Learned estimates of DFT results for materials that may not exist

| compound | symmetry | case | method | formation enthalpy [eV] |
|---|---|---|---|---|
| Cu3Mn2Ta6O20 | P1 | neutral O vacancy, O-rich | ML-r²SCAN+U | 3.36 |
| BaLaCrO₄ | I4mm | neutral barium vacancy (V_Ba), Ba-rich conditions | ML-r²SCAN+U | 6.66 |
| Zr4AlC2 | P63/mmc | neutral C vacancy, C-rich | ML-r2SCAN | 2.93 |
| Sr₂PdIn | R3m | neutral indium vacancy (V_In), In-rich conditions | ML-r2SCAN | 1.18 |